ML-r2SCAN+U gives As1 K3 N6 V2 (Immm) a bulk modulus of 81 GPa.

ML-r2SCAN predicts that H3 Na1 O4 Sn2 (P-6) has a bulk modulus of 22.9 GPa.